Estimates, from a fitted model

# ML-estimated band gap energy [eV]
Na6BeIn2GeP6 is 1.70
Na0.05Li0.95Cu3TiTe4 is 1.35
NaKO is 3.37
Al0.96Co0.04I3O9 is 3.71
Ca2SiS2Te2 is 2.10
HfS1.22Se0.78 is 1.65
Ba3Sm2(AsSe4)4 is 1.58
Ba2Mo3O8 is 0.73
K4Ga0.1Ir0.9O4 is 0.98
Tl0.03Cu9.97Cd2Sb4S13 is 1.39
cubic Dy0.03Y1.97O3 (Ia-3, cubic) is 5.67
Ho2SnS5 is 1.52
CuAl0.28In0.72Te2 is 1.24
Al0.74Mn0.26N is 3.16
CuInSe1.43S0.57 is 1.10
Mn2In3I9O31 is 2.72
K2V6Te5Rh2O30 is 1.86
P4/mnc Rb2Te0.3S0.7I6 is 1.53
P-1 V2Ni2.4Co0.6O8 is 1.97
Rb2BiBr2Cl2 is 2.30
monoclinic NaLa2NbO6 (P2_1/c, monoclinic) is 3.93
Rb2BaV4S12 is 1.29
KHo2Ag3Te5 is 1.25
Ca0.3Ba0.7Zn2P2 is 0.83